| crystal | symmetry | system | theory | remark | result |
|---|---|---|---|---|---|
| Cd0.5Mg0.5Se/InP on InP(110) | - | - | ML-HSE06 + SOC | this method failed a lab check | hole barrier from Cd0.5Mg0.5Se into InP -0.77 eV |
| GaNaGe2Se6 | Cc, #9 | - | ML-r²SCAN+rVV10 | - | elastic shear modulus 10.4 GPa |
| orthorhombic CoGe2(201) on top of cubic BP(110), coincidence cell 3 | - | - | ML-r²SCAN+rVV10 | this method failed a lab check | interfacial work of separation 1.95 J m⁻² |
| Al0.8125Ga0.1875Sb/AlAs0.4375Sb0.5625 on InAs(110) | - | - | ML-HSE06 + SOC | this method failed a lab check | electron barrier from Al0.8125Ga0.1875Sb into AlAs0.4375Sb0.5625 -0.12 eV |
| Y2Pb3O7 | Amm2, #38 | - | ML-DFT (r2SCAN) | - | elastic shear modulus 41.7 GPa |
| amorphous 48.1Al2O3–51.9TiO2 (mol%) | - | - | ML-r²SCAN+rVV10 | a learned potential made the glass | mass density 3.49 g/cm³ |
| GdGeSi3 | I4mm, #107 | - | ML-DFT (r2SCAN) | - | ΔHf -0.26 eV/atom |
| a-Sb18Si17Te31Se34 | - | - | ML-r²SCAN+D3 | a learned potential made the glass | ΔEf -0.17 eV/atom |
| K3TeF7 | Cm, #8 | substitutional O impurity at the F site (OF) | ML-hybrid DFT (HSE06) | further charges may be stable | charge-state transition level (+1/0) referenced to the VBM 1.32 eV |
| InLa4RbTe4 | C2/m, #12 | neutral Rb-site vacancy (VRb), Rb-rich | ML-DFT (r2SCAN) | - | E_f 1.63 eV |
| amorphous SiO2/Au3Hf interface | - | - | ML-DFT (r2SCAN) | a learned potential made the glass | rigid work of separation 0.51 J m⁻² |
| amorphous Sr54Si25Ti21 oxide | - | - | an ML model of a learned potential | - | mass density 3.96 g/cm³ |
| Ni7In2GaO2 | Amm2 | (001) surface | ML-RPBE | - | RPBE ΔE_ads(*O) 1.77 eV |
| bilayer TiCl2 | - | - | ML-r²SCAN+rVV10 | this method failed a lab check | work of adhesion 0.198 J m⁻² |
| In3PdBa | I4mm, #107 | - | ML-DFT (r2SCAN) | - | electrical resistivity at 300 K 20.6 μΩ cm |
| C22H8F8I4 | P-1, #2 | - | ML-r²SCAN+rVV10 | - | electron effective mass m* 3.6 m_0 |